## Ca3Zn4Ga2 (C2/m)
ML-r²SCAN results
modulus of rigidity: 32.1 GPa

## Cd2ICl3 (C2/m)
ML-HSE06 results
ion-clamped dielectric constant: 3.53

## SeTeZn<sub>2</sub> (#8), Ag dopant on a Zn site (AgZn), in the growth that favours it most
ML-r²SCAN+rVV10 with HSE06 band edges results
remark: further charges may be stable
midgap formation energy: 0.16 eV

## Si-N-C glass (25 at.% N and 16 at.% C, balance Si, 2.580 g/cm3)
ML-r²SCAN results
remark: a learned potential made the glass
static dielectric constant ε<sub>0</sub>: 13.3

## In<sub>5</sub>Pd<sub>6</sub> (#12)
ML-r²SCAN results
estimated band gap: 0.00 eV

## La<sub>0.36</sub>Zr<sub>0.3</sub>Ti<sub>0.18</sub>Si<sub>0.16</sub>O<sub>1.82</sub> glass
ML-r²SCAN results
remark: a learned potential made the glass
static dielectric constant ε<sub>0</sub>: 20.5

## B<sub>12</sub>Ca<sub>2</sub>MgO<sub>21</sub>(14-1) (#6)
ML-r²SCAN results
ionization potential (IP): 6.57 eV

## NaRb<sub>3</sub>Te<sub>2</sub> (#72)
ML-r²SCAN+rVV10 results
electron band mass: 0.28 mₑ